All results below come from a machine-learned surrogate that estimates what the named method would give; none is a calculation or measurement. Some random noise has been added.

Going by estimated HSE06, the pair binding energy (neutral charge states, negative if unbound) for one W atom in an interstitial position and substitutional La in adjacent positions in the Ge lattice should be 2.1 eV.
The estimated HSE06 value of the interstitial trapping energy for a vacancy with four Zn on neighbouring lattice sites in germanium with Cl at an interstitial site attached (remark: all defects neutral) is 5.4 eV.
Note that the estimated HSE06 full dissociation energy (cost of separating the cluster into a vacancy and individual dopants, all neutral) for a vacancy decorated with one Zn and two P on adjacent substitutional sites in Si (Fd-3m) is 5.3 eV.
The predicted binding energy (neutral pair relative to its separate neutral parts, positive if bound) for one Sr atom in place of a host Ge atom in the first coordination shell of one Fe atom in an interstitial position in SiGe, using estimated HSE06, is about 2.24 eV.
When Si containing Ta occupying one Si site and substitutional F as nearest neighbours is treated with estimated HSE06, the neutral-state binding energy is 2.7 eV.
At the estimated HSE06 level, the interstitial trapping energy for interstitial Ta bound to the vacancy-dopant cluster Se4V in silicon (remark: all defects neutral) is about 0.5 eV.
In estimated HSE06, the defect binding energy (pair and separate parts all uncharged, positive means bound) associated with germanium containing the Fe_i defect and one Cu atom in place of a host Ge atom as nearest neighbours is 1.45 eV.
At the estimated HSE06 level, the association energy (energy released on pairing, with all species neutral) for Mg at a site normally held by Ge and the Al interstitial in adjacent positions in the Ge (Fd-3m) lattice is 1.8 eV.
Checked the estimated HSE06 pair dissociation energy (energy needed to split the neutral pair into isolated neutral defects) for Cd at a site normally held by Ge and a single Nb atom replacing Ge side by side in SiGe, ordered as zinc blende (the real alloy is random) and got 1.35 eV.
The entry for an extra F atom between lattice sites bound to a cluster of three In substituted next to a vacancy in silicon (remark: all defects neutral) records the estimated HSE06 incremental interstitial binding energy as 2.24 eV.
The estimated HSE06 prediction for the neutral binding energy (referenced to the two isolated neutral defects, positive if pairing is favoured) of a pair of adjacent defects in germanium comprising a single H atom replacing Ge and Cr on the Ge sublattice is about 1.4 eV.
For the neutral complex binding energy of the first-neighbour pair formed by substitutional Na on the Ge site and one Ga atom in place of a host Si atom in SiGe, estimated HSE06 yields 1.1 eV.
Turning to the Sc_i defect held at a cluster of two C substituted next to a vacancy in silicon (remark: all defects neutral), the estimated HSE06 interstitial trapping energy amounts to 5.6 eV.
Our estimated HSE06 estimate of the neutral-state binding energy for Sc occupying one Ge site immediately neighbouring B on the Si sublattice in SiGe, ordered as zinc blende (the real alloy is random) is about 0.5 eV.
Note that the estimated HSE06 pairwise binding energy for a pair of adjacent defects in silicon comprising substitutional Ta and the N_i defect (remark: all defects neutral) is 3.1 eV.
In this work, the pair binding strength (energy by which the neutral pair lies below its separate neutral constituents) for a defect pair in silicon with one Re atom in place of a host Si atom next to a single Cl interstitial at the estimated HSE06 level is 1.7 eV.
